| compound | symmetry | case | theory | remark | result |
|---|---|---|---|---|---|
| AgAl2AsSe2 | I-4m2, no. 119 | fluorine at the selenium position (F_{Se}), at the allowed chemical potentials that minimize its formation energy | ML-r2SCAN with HSE06 band edges | further charges may be stable | formation energy (EF = Eg/2) 1.93 eV |
| BiTa7O19 | P-6c2, no. 188 | tantalum vacancy defect (Vac_{Ta}), at the allowed chemical potentials that minimize its formation energy | ML-r2SCAN with HSE06 band edges | further charges may be stable | formation energy (EF = Eg/2) 4.28 eV |
| Ag3SbS4 | Pmn21 | interstitial In | an ML model of the study of a defect (r2SCAN, against HSE06's band edges) | further charges may be stable | defect formation energy at mid-gap under the most favorable growth conditions 1.96 eV |
| CdBe7Se8 | F-43m, no. 216 | fluorine at the selenium position (F_{Se}), at the allowed chemical potentials that minimize its formation energy | ML-r2SCAN with HSE06 band edges | further charges may be stable | formation energy (EF = Eg/2) 1.89 eV |
| Ca2TiMgV2O10 | P-1, no. 2 | lithium at the calcium position (Li_{Ca}), at the allowed chemical potentials that minimize its formation energy | ML-r2SCAN with HSE06 band edges | further charges may be stable | formation energy (EF = Eg/2) 1.08 eV |
| Na4CoIr3S8 | R-3m | S on Ir's site, in the growth that favours it most | ML-r2SCAN+rVV10 with HSE06 band edges | further charges may be stable | formation energy (EF = Eg/2) 2.10 eV |
| Hg2Ge2AsP3 | C2 | Al on Ge's site, in the growth that favours it most | ML-r2SCAN with HSE06 band edges | further charges may be stable | formation energy (EF = Eg/2) 0.55 eV |
| zinc gallate (ZnGa2O4) | Imma, no. 74 | interstitial zinc (Zn_{i}), at the allowed chemical potentials that minimize its formation energy | ML-r2SCAN with HSE06 band edges | further charges may be stable | formation energy (EF = Eg/2) 1.50 eV |